{"formula": "(10-1)-oriented ordered SiTe0.0625S1.9375 surface", "sg": "C2", "case": "from the bulk band edges", "xc": "ML-HSE06", "IP [eV]": 6.91}
{"formula": "(100)-oriented SrTiO3 surface", "sg": "Pnma", "case": "from the bulk band edges", "xc": "ML-HSE06", "IP [eV]": 7.24}
{"formula": "(010)-oriented Ag2GeTe3 surface", "sg": "P21/c", "case": "from the bulk band edges", "xc": "ML-r2SCAN+rVV10", "IP [eV]": 5.01}
{"formula": "(01-12)-oriented Ca3SrTa2O9 surface", "sg": "P-3m1", "case": "from the bulk band edges", "xc": "ML-HSE06", "IP [eV]": 6.47}